Estimates, from a fitted model

# ML-estimated melting point [kelvin]
AuNi$_2$Lu$_2$: 1466
HgGaInTe$_4$: 969
FeCsI$_3$: 805
Bi$_7$Lu$_3$Br$_2$O$_{14}$: 1474
RbHg2Br5: 555
SiMg: 1164
Nd$_2$Se: 1879
Sc2Pt3S2: 1677